Within ML-r2SCAN meta-GGA, Sr and Ag on each other's sites in SrYAgSeS2 (space group Cmcm) (charge: 0) is found to have an energy required to interchange two atoms on nearby lattice sites of 3.6 eV. Within ML-r2SCAN+U, Y/Ti site exchange in YTiO₃ (space group No. 62) (charge: 0) is found to have an energy required to interchange two atoms on nearby lattice sites of 2.4 eV. Within ML-r2SCAN meta-GGA, Au/Ga site exchange in MgAuGa (space group No. 189) (charge: 0) is found to have an energy required to interchange two atoms on nearby lattice sites of 0.5 eV. Ti and Li on each other's sites in LiTi6N7 (space group R-3) (charge: 0) was studied in ML-r2SCAN meta-GGA, where its energy required to interchange two atoms on nearby lattice sites equals 0.5 eV. Within ML-r2SCAN meta-GGA, Al/Zn site exchange in RhNiZnAl (space group No. 99) (charge: 0) is found to have an energy required to interchange two atoms on nearby lattice sites of 0.1 eV. Within ML-r2SCAN meta-GGA, Cu/Ag site exchange in Cu₂ZrAg (space group No. 194) (charge: 0) is found to have an energy required to interchange two atoms on nearby lattice sites of 0.2 eV. Within ML-r2SCAN meta-GGA, Pt and Al on each other's sites in AlPt2 (space group Cmcm) (charge: 0) is found to have an energy required to interchange two atoms on nearby lattice sites of 1.9 eV. Within ML-r2SCAN meta-GGA, Cu and Pd on each other's sites in Ba2Pd2Cu3 (space group C2/m) (charge: 0) is found to have an energy required to interchange two atoms on nearby lattice sites of 0.2 eV. Within ML-r2SCAN meta-GGA, Rh/P site exchange in LaRhP₂ (space group No. 63) (charge: 0) is found to have an energy required to interchange two atoms on nearby lattice sites of 1.9 eV. Mg/Cu site exchange in Cu₂MgO₄ (space group No. 88) (charge: 0) was studied in ML-r2SCAN meta-GGA, where its energy required to interchange two atoms on nearby lattice sites equals 2.5 eV. Mn and Ti on each other's sites in Ti3MnB (space group Pm-3m) (charge: 0) was studied in ML-r2SCAN meta-GGA, where its energy required to interchange two atoms on nearby lattice sites equals 0.9 eV. Hf/W site exchange in Hf₃Ge₂Pt₅W (space group No. 35) (charge: 0) was studied in ML-r2SCAN meta-GGA, where its energy required to interchange two atoms on nearby lattice sites equals 0.0 eV.